Estimates, from a fitted model

ML-estimated highest zone-centre phonon frequency [cm⁻¹]
lithium praseodymium magnesium germanide LiPrMg$_{4}$Ge$_{3}$ is 313
aluminum cobalt selenide AlCoSe$_{2}$ is 385
Ca4DyB3S10 is 888
MnO$_{6}$SeSr$_{2}$ is 773
TbIn0.3Ho0.7O3 (P63cm) is 634
barium iron sulfide BaFeS$_{3}$ is 413
cerium europium oxide Ce$_{0.99}$Eu$_{0.01}$O$_{2}$ is 478
calcium cobalt molybdenum oxide Ca2CoMoO6 is 785
Ga4Bi2Te6Se3 is 237
Ge$_{3}$O$_{9}$SrZr is 911
terbium vanadium gallium oxide Tb$_{3}$V$_{9}$Ga$_{2}$O$_{30}$ is 972
Na3Cr2As3S12 is 450
strontium nickel molybdenum selenide Sr$_{2}$NiMoSe$_{6}$ is 300
copper carbide CuC$_{12}$ is 1622